Machine-learning estimates, not calculations

Formula; Method; Remark; Ideal work of separation [J m-2]
cubic HfC (100) with a bcc V (100) overlayer; ML-predicted r2SCAN+rVV10; -; 3.45
Pm-3m UO3(110) on I-42d CuGaTe2(110); ML-predicted r2SCAN+rVV10; -; 0.92
orthorhombic RuGa2 (001) with a hexagonal Mg (0001) overlayer; ML-predicted r2SCAN+rVV10; this method failed a lab check: work of separation; 2.15
hexagonal Co (0001) with a hexagonal YGa2 (0001) overlayer; ML-predicted r2SCAN+rVV10; -; 3.18
P63/mcm Zr5Al3C(10-10) on F-43m InAs(100); ML-predicted r2SCAN+rVV10; this method failed a lab check: work of separation; 2.28
hexagonal Ti (10-10) with a TiSi2 (010) (Cmcm) overlayer; ML-predicted r2SCAN+rVV10; -; 4.78
perovskite GdScO3 (001) with a rhombohedral Ni3S2 (01-12) overlayer; ML-predicted r2SCAN+rVV10; this method failed a lab check: work of separation; 1.64
P63/mmc NiSb(10-10) on P6/mmm FeSn(20-21); ML-predicted r2SCAN+rVV10; -; 1.59
CoAl(110) on Pd2Si(0001) (Fe2P structure); ML-predicted r2SCAN+rVV10; this method has passed no lab check, and failed one on pairs that react; 3.27
cubic KBr (110) with a cubic SrF2 (110) overlayer; ML-predicted r2SCAN+rVV10; -; 0.36
cubic BaZrO3 (110) with a C15 YRh2 (110) overlayer; ML-predicted r2SCAN+rVV10; this method failed a lab check: work of separation; 1.92
cubic Ca (100) with a cubic BaMoO3 (100) overlayer; ML-predicted r2SCAN+rVV10; -; 2.81
interface between Sr (111) and rock salt-structured ZrN (110); ML-predicted r2SCAN+rVV10; this method has passed no lab check, and failed one on pairs that react; 1.94
phase III KNO3 (11-20) with a B27-TiB (001) overlayer; ML-predicted r2SCAN+rVV10; this method failed a lab check: work of separation; 4.09
trigonal ZrTe2 (0001) with a monoclinic Ir4Si5 (100) overlayer; ML-predicted r2SCAN+rVV10; -; 0.74
tetragonal Pt3Ge (112) with an orthorhombic RuB2 (110) overlayer; ML-predicted r2SCAN+rVV10; -; 3.7